Machine-learning estimates, not calculations

Q: What does ML-estimated r²SCAN+rVV10 give for fcc Co(111) grown on trigonal CaZn2As2(0001) (remark: this method failed a lab check: work of separation)?
A: The work of separation W_sep is 1.85 J/m².

Task: estimate the ML-estimated r²SCAN+rVV10 result for cubic YB6(110) grown on tetragonal Ba2CaWO6(112) (remark: this method failed a lab check: work of separation).
Answer: work of separation W_sep 2.07 J/m²

Task: estimate the ML-estimated r²SCAN+rVV10 result for cubic LuS(100) grown on cubic MgAl2O4(100) (remark: this method failed a lab check: work of separation).
Answer: work of separation W_sep 1.86 J/m²

Task: estimate the ML-estimated r²SCAN+rVV10 result for tetragonal Nb4N5(100) grown on hexagonal Zr3Al3C5(0001).
Answer: work of separation W_sep 2.23 J/m²